Compound  Space group  System  Method  Result
Y3Mg2  No. 136  -  ML-r2SCAN  magnetic moment 0.003 μ_B/atom
Ba6CuSb2  No. 189  -  ML-r2SCAN+rVV10  ρλ along the most favorable axis 49.6 ×10⁻¹⁶ Ω m²
Sr6Te5Se  No. 12  -  ML-r2SCAN+rVV10 and r2SCAN  effective mass of the hole polaron 0.79 m_0
VMnNi3  No. 15  -  ML-r2SCAN  λ × ρ0 17.8 ×10⁻¹⁶ Ω m²
ScTa3O9  No. 11  -  ML-r2SCAN  heat of formation with spin-orbit effects included -3.28 eV atom⁻¹
Cs2Rb4Zr3Sn3S12  No. 13  -  ML-DD-r2SCANH with spin-orbit coupling  DD-r²SCANH direct–fundamental gap difference Eg,dir − Eg 0.035 eV
PdAlTe  No. 216  -  ML-r2SCAN  reflectivity for light of wavelength 450 nm 43.2 %
Y8Sn3CS4  No. 65  -  ML-r2SCAN  Debye-averaged speed of sound 3.36 km/s
Ce3Hf3Cr2Cu5Sb10  No. 160  -  ML-r2SCAN  maximum on-site magnetic moment 3.43 μB
KPdAsS4  I4/mcm  -  ML-r2SCAN+rVV10 shifted to the HSE06 gap  E_onset (direct absorption, α = 1/μm) 3.14 eV
LaAgZnPt  No. 71  -  ML-r2SCAN  imaginary part of the relative permittivity at 633 nm 13.4
C9H15Cl3O6Se  No. 2  -  ML-HSE06  estimated E_gap with SO coupling 4.26 eV
C6H4HgN4Se2  No. 15  -  ML-r2SCAN+rVV10  vibrational Helmholtz energy A_vib at 200 K 141.4 meV atom⁻¹
Cu3AlO3  No. 12  at 300 K  ML-r2SCAN  anharmonic phonon line width in % of frequency (heat-capacity-weighted average) 2.85
Ba2PdPt3Al4  No. 115  -  ML-r2SCAN  stiffness matrix element C44 31.8 GPa
monoclinic SrSiO3(100) on a tetragonal MnF2(100) substrate  -  -  ML-r2SCAN+rVV10  interface dipole -2.01 eV